Estimates for ideal, clean interfaces

cubic CuCl(110) on top of cubic Rb<sub>2</sub>O(110) | ML-predicted r2SCAN+rVV10 | work of separation W<sub>sep</sub> 1 J/m²
orthorhombic AuSn<sub>4</sub>(110) on top of cubic TiC(100) | ML-predicted r2SCAN+rVV10 | work of separation W<sub>sep</sub> 1.5 J/m²
Ag(001) on a LaB<sub>6</sub>(111) substrate | ML-predicted r2SCAN+rVV10 (remark: this method has passed no lab check, and failed one on pairs that react) | work of separation W<sub>sep</sub> 1.4 J/m²
bcc Cr(100) on top of orthorhombic Ba<sub>2</sub>PdF<sub>6</sub>(100) | ML-predicted r2SCAN+rVV10 (remark: this method failed a lab check: work of separation) | work of separation W<sub>sep</sub> 1.2 J/m²
tetragonal WSi<sub>2</sub>(001) on top of tetragonal Pd<sub>4</sub>S(001) | ML-predicted r2SCAN+rVV10 | work of separation W<sub>sep</sub> 4.6 J/m²
face-centered cubic Al(100) on top of rhombohedral HgIn(11-20) | ML-predicted r2SCAN+rVV10 | work of separation W<sub>sep</sub> 1.4 J/m²
rhombohedral Sb<sub>2</sub>Te<sub>2</sub>Se(0001) on top of t-ZrO<sub>2</sub>(001) | ML-predicted r2SCAN+rVV10 | work of separation W<sub>sep</sub> 0.3 J/m²
P63/mmc Ru(0001) on I-42d SiO2(110) | ML-predicted r2SCAN+rVV10 (remark: this method failed a lab check: work of separation) | work of separation W<sub>sep</sub> 1.7 J/m²
body-centered cubic Li(100) on top of cubic Si(111) | ML-predicted r2SCAN+rVV10 (remark: this method failed a lab check: work of separation) | work of separation W<sub>sep</sub> 2.5 J/m²
D03 LaMg<sub>3</sub>(100) on top of t-HfO<sub>2</sub>(001) | ML-predicted r2SCAN+rVV10 (remark: this method failed a lab check: work of separation) | work of separation W<sub>sep</sub> 1.7 J/m²
Fm-3m Co2MnSn(111) on P212121 BaSiO3(001) | ML-predicted r2SCAN+rVV10 (remark: this method failed a lab check: work of separation) | work of separation W<sub>sep</sub> 1.1 J/m²
rock-salt ThGe(100) on top of cubic LaNi<sub>2</sub>(111) | ML-predicted r2SCAN+rVV10 | work of separation W<sub>sep</sub> 2 J/m²
Fe(110) on a TaC(001) substrate | ML-predicted r2SCAN+rVV10 (remark: this method has passed no lab check, and failed one on pairs that react) | work of separation W<sub>sep</sub> 3.4 J/m²
hexagonal Al<sub>5</sub>C<sub>3</sub>N(0001) on top of hexagonal AcCl<sub>3</sub>(10-10) | ML-predicted r2SCAN+rVV10 | work of separation W<sub>sep</sub> 0.2 J/m²
bct In(101) on top of hexagonal Pd<sub>2</sub>Ge(10-10) | ML-predicted r2SCAN+rVV10 | work of separation W<sub>sep</sub> 2.1 J/m²
bct In(001) on top of C54 RuAl<sub>2</sub>(111) | ML-predicted r2SCAN+rVV10 (remark: this method failed a lab check: work of separation) | work of separation W<sub>sep</sub> 1.8 J/m²
B1 ThSe(100) on top of cubic ZnTe(110) | ML-predicted r2SCAN+rVV10 (remark: this method failed a lab check: work of separation) | work of separation W<sub>sep</sub> 0.7 J/m²
B2 NdCd(111) on top of cubic AcH<sub>2</sub>(111) | ML-predicted r2SCAN+rVV10 | work of separation W<sub>sep</sub> 1.5 J/m²
cubic Rb<sub>2</sub>O(110) on top of tetragonal Ba<sub>2</sub>HfS<sub>4</sub>(001) | ML-predicted r2SCAN+rVV10 | work of separation W<sub>sep</sub> 0.6 J/m²
cubic TiC(100) on top of defect chalcopyrite ZnIn<sub>2</sub>Te<sub>4</sub>(001) | ML-predicted r2SCAN+rVV10 (remark: this method failed a lab check: work of separation) | work of separation W<sub>sep</sub> 0.9 J/m²
P6222 TaGe2(0001) on I4/mcm W5Si3(110) | ML-predicted r2SCAN+rVV10 | work of separation W<sub>sep</sub> 3.9 J/m²
rhombohedral RbHoO<sub>2</sub>(10-14) on top of cubic SrCl<sub>2</sub>(110) | ML-predicted r2SCAN+rVV10 | work of separation W<sub>sep</sub> 0.6 J/m²
Pd(001) on LaB6(111) (calcium hexaboride structure) | ML-predicted r2SCAN+rVV10 (remark: this method has passed no lab check, and failed one on pairs that react) | work of separation W<sub>sep</sub> 2.9 J/m²
WC-type ZrTe(10-10) on top of tetragonal Ba<sub>4</sub>Sb<sub>2</sub>O(001) | ML-predicted r2SCAN+rVV10 (remark: this method failed a lab check: work of separation) | work of separation W<sub>sep</sub> 0.6 J/m²